# Predictions of a model fitted to DFT for known or invented materials (not simulated directly)

HfTaSi2 (P63/mmc), neutral Si vacancy, Si-rich; ML-r2SCAN meta-GGA; E_form: 2.0 eV
single-layer SnS/TaS2; ML-r2SCAN+rVV10; unrelaxed work of adhesion: 0.4 J/m2
MoAl15C8 (P2/m, #10); ML-r2SCAN meta-GGA; predicted energy band gap: 0.0 eV
Ti5Tl5Sn2Te2N2(01-13) (P3m1, #156); ML-r2SCAN meta-GGA; WF: 4.0 eV
amorphous Te-Ge-Se (45 at.% Ge and 6 at.% Se, balance Te); ML-r2SCAN+rVV10 (remark: a learned potential made the glass); energy of formation ΔE_f: 0.0 eV/atom
SrHgO2 (P6322); ML-HSE06 hybrid DFT; predicted energy band gap: 3.8 eV
AgAl2AsSe2 (I-4m2, #119), As(Se); ML-DD-RSH-CAM (remark: further charges may be stable); charge-state transition level (0/+) referenced to the VBM: 0.3 eV
Sr2PtPd (Fm-3m), (110) surface; ML-r2SCAN meta-GGA; WF: 2.6 eV
MgSc2In2S6(0001) (R3, #146); ML-r2SCAN+rVV10; surface energy: 0.3 J/m2
ScPd2Te2 (Amm2, #38); ML-r2SCAN+rVV10; enthalpy of formation: -0.8 eV/atom
amorphous aluminum tantalum oxide (Al0.79Ta0.21O1.71); ML-r2SCAN meta-GGA (remark: a learned potential made the glass); per-atom formation energy: -3.1 eV/atom
Pbcn FeAl3Si2 (001)/P-1 Ca2V2S7 (101), lattice match 2; ML-r2SCAN+rVV10 with HSE06 band edges (remark: this method failed a lab check); n-type SBH: 0.4 eV
NbNi3 on Si(111), with segregated Pt; ML-r2SCAN meta-GGA; interfacial energy γ: -0.4 J/m2
junction between In0.625Ga0.375As and In0.3125Al0.0625Ga0.625As, (001) orientation, at the in-plane lattice constant of InP; ML-HSE06 with spin–orbit coupling (remark: this method failed a lab check); barrier height for holes going from In0.625Ga0.375As to In0.3125Al0.0625Ga0.625As: 0.0 eV
Zn2RhAu (P4/mmm, #123); ML-r2SCAN meta-GGA; Drude plasma energy ħΩ_p: 5.7 eV
Ni8ZnSi2 (C2/m); ML-r2SCAN meta-GGA; Drude plasma energy ħΩ_p: 4.0 eV
DyO(TaO3) (Aem2, #39); ML-HSE06 hybrid DFT (remark: 4f levels left out); predicted energy band gap: 4.7 eV
Ta2V3Te3O5F27 (P-1); ML-HSE06 hybrid DFT; predicted energy band gap: 4.7 eV
single-layer ZrSe3/Sn (100); ML-r2SCAN+rVV10 with HSE06 band edges (remark: this method failed a lab check); n-type SBH: 0.4 eV
LiNb2Ga4(2 1 3) (I4/mmm, #139); an ML model of the study of adsorption in HSE06+D4 (starting from r2SCAN's structures); E_ads of CO (HSE06+D4): -2.3 eV
P6_3/mmc Ti3Al (10-10)/P4/mmm TlAlF4 (001); ML-r2SCAN+rVV10 with HSE06 band edges (remark: this method failed a lab check); n-type SBH: 1.2 eV
YbPS4(2 1 3) (I4_1/acd, #142), from the bulk band edges; ML-r2SCAN meta-GGA; ionization energy: 6.2 eV
HfY on an a-SiO2 substrate; ML-r2SCAN meta-GGA (remark: a learned potential made the glass; this method failed a lab check); gate electrode EWF: 3.2 eV
In0.875Al0.125As0.0625P0.9375/In0.6875Al0.3125As0.5P0.5 on InP(001); ML-HSE06 with spin–orbit coupling (remark: this method failed a lab check); barrier height for holes going from In0.875Al0.125As0.0625P0.9375 to In0.6875Al0.3125As0.5P0.5: -0.1 eV